These calculated values have been blurred a little, so none is exact.

[approximate HSE06 with spin–orbit coupling] The hole barrier from the first layer into the second for the junction between Hg0.25Mg0.75Se0.8125Te0.1875 and In0.0625Al0.6875Ga0.25Sb (substrate: GaSb(110)) is about -1.46 eV.
System: the junction between β-Al0.5In0.25Ga1.25O3 and β-Ga1.75Al0.25O3 (substrate: β-Ga2O3(001)) (remark: this method failed a lab check: barrier for holes); functional: approximate dielectric-dependent hybrid with spin–orbit coupling; hole barrier from the first layer into the second: 0.11 eV.
For the hole barrier from the first layer into the second of the junction between Hg0.25Mg0.75S0.6875Te0.3125 and InAs0.375P0.375Sb0.25 (substrate: InAs(110)), approximate HSE06 with spin–orbit coupling yields -0.81 eV.
Within the approximate HSE06 with spin–orbit coupling approximation, the hole barrier from the first layer into the second for the junction between AlP0.4375As0.5625 and GaAs (substrate: GaAs(001)) takes the value about -0.53 eV.
The short answer is that the approximate HSE06 with spin–orbit coupling hole barrier from the first layer into the second for the junction between Hg0.3125Cd0.25Mg0.4375S and Hg0.375Mg0.625S0.875Se0.125 (substrate: Cd0.4375Mg0.5625S(001)) is about -0.09 eV.
With the approximate HSE06 with spin–orbit coupling functional, the hole barrier from the first layer into the second for Si0.625Ge0.375/Si on Si0.65625Ge0.34375(001) works out to about -0.07 eV.
Applied to the junction between Ga0.9375Al0.0625P and AlP0.875As0.125 (substrate: AlAs0.125P0.875(001)), approximate HSE06 with spin–orbit coupling gives the hole barrier from the first layer into the second as 0.6 eV.
The table lists the approximate HSE06 with spin–orbit coupling hole barrier from the first layer into the second for the junction between In0.25Al0.75As0.6875Sb0.3125 and Ga0.5In0.5As (substrate: InP(001)) as about -0.03 eV.
With approximate HSE06 with spin–orbit coupling, the hole barrier from the first layer into the second for the junction between Ga0.0625Al0.9375N and Ga0.375Al0.625N (substrate: GaN(0001)) (remark: this method failed a lab check: barrier for holes) is about -0.2 eV.
Estimated hole barrier from the first layer into the second for the junction between AlP0.5As0.5 and GaP0.75As0.25 (substrate: GaP(001)) (approximate HSE06 with spin–orbit coupling): about -0.48 eV.
